ML-r2SCAN+rVV10 gives a film of Ga(010) on Al-ended AlB2(10−14) (aluminium diboride type) (remark: this method failed a lab check) a work of adhesion Wad (at most 2γ_metal) of 1.9 J/m^2.
ML-r2SCAN+rVV10 gives Ce(001) on LiCl(001) (rock salt structure) (remark: this method failed a lab check) a work of adhesion Wad (at most 2γ_metal) of 0.41 J/m^2.
ML-r2SCAN+rVV10 gives Au(111) on LaInO3(100) (orthorhombic perovskite structure) (remark: this method failed a lab check) a work of adhesion Wad (at most 2γ_metal) of 1.0 J/m^2.
ML-r2SCAN+rVV10 predicts that a film of Os(0001) on YSi(010) (CrB type) (remark: this method failed a lab check) has a work of adhesion Wad (at most 2γ_metal) of 2.9 J/m^2.
ML-r2SCAN+rVV10 predicts that a film of Sc(0001) on Nb-ended Nb2AlC(0001) (211 MAX type) (remark: this method failed a lab check) has a work of adhesion Wad (at most 2γ_metal) of 3.1 J/m^2.
ML-r2SCAN+rVV10 gives a film of Ni(111) on HfC(001) (rock salt type) (remark: this method failed a lab check) a work of adhesion Wad (at most 2γ_metal) of 3.2 J/m^2.
ML-r2SCAN+rVV10 gives RuAl(110) on Ta-ended TaN(0001) (tungsten carbide structure) (remark: this method failed a lab check) a work of adhesion Wad (at most 2γ_metal) of 6 J/m^2.
ML-r2SCAN+rVV10 gives a film of Pt(001) on BaO-ended BaTiO3(001) (cubic perovskite type) (remark: this method failed a lab check) a work of adhesion Wad (at most 2γ_metal) of 1.0 J/m^2.